Formula	Space group	Functional	Remark	Result
Ca4Zn	I4/mmm	ML-r2SCAN	-	predicted band gap 0.00 eV
ZrSi on diamond(110)	-	ML-r²SCAN with HSE06 band edges	this method failed a lab check	Schottky barrier height for electrons 4.28 eV
RbCO2F	P21/c	ML-HSE06	-	high-frequency dielectric constant ε$_∞$ 2.03
Ni$_3$Be$_2$Ge$_4$	Pm	ML-r2SCAN	-	bulk resistivity at room temperature 14.7 μΩ·cm